Values estimated by a neural network for materials that may not exist (not first-principles results).

With an ML model of a dielectric-dependent hybrid + SOC, we obtain for the interface of β-Al0.5In0.25Ga1.25O3 with β-Al1.25In0.5Ga0.25O3, (010) orientation, at the in-plane lattice constant of β-Al1.25In0.25Ga0.5O3 (remark: this method failed a lab check) a CBO (β-Al1.25In0.5Ga0.25O3 relative to β-Al0.5In0.25Ga1.25O3) of 0.16 eV.
With an ML model of a dielectric-dependent hybrid + SOC, we obtain for the interface of β-Al1.5In0.5O3 with β-In0.25Ga1.75O3, (010) orientation, at the in-plane lattice constant of β-AlIn0.5Ga0.5O3 (remark: this method failed a lab check) a CBO (β-In0.25Ga1.75O3 relative to β-Al1.5In0.5O3) of -1.03 eV.
With an ML model of a dielectric-dependent hybrid + SOC, we obtain for the interface of BaHf0.75Ti0.25O3 with Ba0.5Sr0.5TiO3, (001) orientation, at the in-plane lattice constant of NaTa0.25Nb0.75O3 (remark: this method failed a lab check) a CBO (Ba0.5Sr0.5TiO3 relative to BaHf0.75Ti0.25O3) of -0.70 eV.
With an ML model of a dielectric-dependent hybrid + SOC, we obtain for Ba0.5Ca0.5Zr0.75Ge0.25O3/BiAl0.25Sc0.75O3 on PbTiO3(001) (remark: this method failed a lab check) a CBO (BiAl0.25Sc0.75O3 relative to Ba0.5Ca0.5Zr0.75Ge0.25O3) of -0.91 eV.